# Predictions of a model fitted to DFT

When amorphous Ga0.6Dy0.4O1.5 on GaN is calculated with ML-r2SCAN with hybrid band edges (remark: a learned potential made the glass; this method failed a lab check; 4f levels left out), the conduction band offset of Ga0.6Dy0.4O1.5 with respect to GaN is 0.84 eV.